Estimates for ideal, clean interfaces

Task: estimate the estimated r²SCAN+rVV10 result for Pd$_{20}$Te$_{7}$ (11$\bar{2}$0) [R$\bar{3}$] covered by ScPt$_{3}$ (100) [Pm$\bar{3}$m].
Answer: work of separation (WoS) 3.2 J m⁻²

Task: estimate the estimated r²SCAN+rVV10 result for SiO$_{2}$ (100) [I$\bar{4}$2d] covered by GaSb (110) [F$\bar{4}$3m].
Answer: work of separation (WoS) 1.4 J m⁻²

Q: What does estimated r²SCAN+rVV10 give for Na$_{2}$S (111) [Fm$\bar{3}$m] covered by RbSmS$_{2}$ (0001) [R$\bar{3}$m]?
A: The work of separation (WoS) is 0.5 J m⁻².

Task: estimate the estimated r²SCAN+rVV10 result for BaAg$_{5}$ (11$\bar{2}$1) [P6/mmm] covered by NdCd (110) [Pm$\bar{3}$m].
Answer: work of separation (WoS) 1.7 J m⁻²

Task: estimate the estimated r²SCAN+rVV10 result for Pd (111) deposited on YB$_{2}$ (10$\bar{1}$1) (remark: this method has passed no lab check, and failed one on pairs that react).
Answer: interfacial cleavage energy 3.9 J m⁻²

Task: estimate the estimated r²SCAN+rVV10 result for P42/mnm FeGa3(101) on Fdd2 Ba3P4(100).
Answer: work of separation (WoS) 1.7 J m⁻²

Task: estimate the estimated r²SCAN+rVV10 result for CsAu (110) [Pm$\bar{3}$m] covered by Ti$_{2}$Se (100) [Pnnm] (remark: this method failed a lab check: work of separation).
Answer: work of separation (WoS) 1.3 J m⁻²

Task: estimate the estimated r²SCAN+rVV10 result for TiH$_{2}$ (101) [I4/mmm] covered by HoTe (100) [Fm$\bar{3}$m].
Answer: work of separation (WoS) 1.1 J m⁻²

Task: estimate the estimated r²SCAN+rVV10 result for I4/mmm In(101) on Im-3m Ra(100).
Answer: work of separation (WoS) 1.4 J m⁻²

Q: What does estimated r²SCAN+rVV10 give for Fm-3m Mg2Sn(110) on Fddd InOF(100)?
A: The work of separation (WoS) is 2.1 J m⁻².

Q: What does estimated r²SCAN+rVV10 give for Hf$_{3}$AlN (010) [Cmcm] covered by HfTe$_{2}$ (0001) [P$\bar{3}$m1]?
A: The work of separation (WoS) is 1.9 J m⁻².

Q: What does estimated r²SCAN+rVV10 give for Mo$_{3}$Ga (110) [Pm$\bar{3}$n] covered by Ni$_{3}$S$_{2}$ (01$\bar{1}$2) [R32]?
A: The work of separation (WoS) is 4.4 J m⁻².